Formula & Symmetry & Functional & Binding energy per atom relative to free atoms (SOC included) [eV per atom] \\
\hline
Sc$_{6}$NiPd$_{5}$ & Cmmm & ML-r²SCAN & 4.9 \\
ScTaO$_{4}$ & Pnc2 & ML-r²SCAN & 7.2 \\
LaGeAs & Cmcm & ML-r²SCAN & 4.6 \\
C$_{12}$H$_{21}$ClO$_{3}$Ti$_{2}$ & P$\bar{1}$ & ML-r²SCAN+rVV10 & 4.6 \\